{"formula": "monoclinic InVO4", "sg": "P2/c, #13", "case": "vanadium-on-indium antisite defect", "xc": "ML-HSE", "remark": "further charges may be stable", "(+/0) charge transition level above the VBM [eV]": 2.23}
{"formula": "hexagonal SiC", "sg": "P63mc, #186", "case": "selenium substitutional on silicon", "xc": "ML-r²SCAN with HSE06 band edges", "remark": "further charges may be stable", "(+/0) charge transition level above the VBM [eV]": 2.03}
{"formula": "rhombohedral Al4C3", "sg": "R-3m, #166", "case": "indium substitutional on carbon", "xc": "ML-r²SCAN with HSE06 band edges", "remark": "further charges may be stable", "(+/0) charge transition level above the VBM [eV]": 0.93}
{"formula": "monoclinic LaNb3O9", "sg": "C2/m, #12", "case": "interstitial hydrogen", "xc": "ML-r²SCAN with HSE06 band edges", "remark": "further charges may be stable", "(+/0) charge transition level above the VBM [eV]": 3.28}